Q: What does ML-DFT-r2SCAN give for Ga$_{3}$Rh$_{8}$Mn$_{4}$Si (space group R$\bar{3}$m, rhombohedral)?
A: The max. plasma freq. is 4.0 eV.